Machine-learning estimates, not calculations

compound; method; remark; result
Al(001) on B-ended MoB2(0001) (rhombohedral MoB2 structure); estimated r2SCAN+rVV10; this method has passed no lab check, and failed one on pairs that react; work of separation (WoS) 2.69 J/m²
Ni₃Se₂ (101̄1)/Sr₄As₂O (001) stack; estimated r2SCAN+rVV10; this method failed a lab check: work of separation; work of interfacial separation 0.8 J/m²
HfTe₂ (0001)/Tl₂PtCl₆ (111) stack; estimated r2SCAN+rVV10; this method failed a lab check: work of separation; work of interfacial separation 0.29 J/m²
I4/mmm In(101) on Pnma SnS(100); estimated r2SCAN+rVV10; this method failed a lab check: work of separation; work of interfacial separation 0.5 J/m²